Rough figures, taken from calculations and perturbed at random.

In the case of H interstitial migration in zinc sulfide (ZnS) (F-43m, cubic, zinc-blende, charge state -1), the migration barrier in all three dimensions from approximate HSE is 1.28 eV.
Result for Br interstitial migration in SiC (F-43m, cubic, 3C, charge state -1) (remark: The final single points moved r2SCAN's barrier by -0.14 eV, so it depends on the k-points, or on which electronic state a run finds), approximate r²SCAN level, migration barrier in all three dimensions: about 1.20 eV.
The approximate r²SCAN data give the migration barrier in all three dimensions for Ta interstitial migration in gallium phosphide (GaP) (F-43m, cubic, zinc-blende, charge state +2, unpaired electrons: 3) (remark: If the spin changes on the way, to 1 unpaired electrons, the barrier in r2SCAN could be as low as 1.89 eV; If the spin changes on the way, to 1 unpaired electrons, the barrier in HSE06 could be as low as 2.06 eV) as 2.65 eV.
Estimated migration barrier in all three dimensions for Ge migration by the interstitial mechanism in Y3Al5O12 (Ia-3d, garnet, charge +4) (remark: r2SCAN's barrier changed by -0.59 eV from the smaller supercell to the larger, so it may not be converged in the cell's size; In r2SCAN a form with the displaced host atom further from the guest, or the host further rearranged, lies up to 0.6 eV below the lowest compact form) (approximate HSE): about 1.51 eV.
Q: What is the approximate r²SCAN migration barrier along [0 1 0] for Al-vacancy-assisted migration of Al-site Y in aluminum oxide (Al2O3) (C2/m, monoclinic, θ-phase, charge state -3)? A: about 2.87 eV.
According to approximate HSE, the migration energy for two-dimensional diffusion in the (0 0 1) plane for Ge interstitial migration in tin oxide (SnO) (P4/nmm, tetragonal, tetragonal, charge state +2) equals about 0.7 eV.
With approximate HSE, the migration barrier in all three dimensions for Mg-vacancy-assisted migration of Mg-site Li in magnesium oxide (MgO) (Fm-3m, cubic, rock-salt, charge state -3) (remark: The guest and the vacancy have formal charges of one sign, so they may repel, and be kept together only by the definition) is 1.59 eV.
The entry for Co interstitial migration in BN (P6_3/mmc, hexagonal, hexagonal, charge state +1, unpaired electrons: 2) records the approximate HSE migration energy for two-dimensional diffusion in the (0 0 1) plane as about 1.0 eV.
The entry for Cr interstitial migration in tungsten sulfide (WS2) (P6_3/mmc, hexagonal, bulk 2H, charge state +1, unpaired electrons: 5) records the approximate r²SCAN migration energy for two-dimensional diffusion in the (0 0 1) plane as 0.85 eV.
Turning to Cl interstitial migration in C (Fd-3m, cubic, diamond-cubic, charge state -1) (remark: The program warned of excitonic_instability at the lowest form or on the highest hop, so an electronic state may not be the lowest; At the highest saddle the closed shell isn't the lowest electronic state; If the spin changes on the way, to 2 unpaired electrons, the barrier in r2SCAN could be as low as 2.56 eV; If the spin changes on the way, to 2 unpaired electrons, the barrier in HSE06 could be as low as 2.89 eV), the approximate HSE migration barrier in all three dimensions amounts to 3.3 eV.
According to approximate r²SCAN, the migration barrier in all three dimensions for Ar migration by the interstitial mechanism in Sc2O3 (Ia-3, bixbyite, charge 0) equals 2.6 eV.
We consider Ta migration by the interstitial mechanism in BeO (P63mc, wurtzite, charge +2, unpaired electrons: 1), for which the approximate r²SCAN migration energy for two-dimensional diffusion in the (0 0 1) plane is 1.6 eV.
System: Ga interstitial migration in SiC (F-43m, cubic, 3C, charge state +3); functional: approximate HSE; migration barrier in all three dimensions: 3.04 eV.
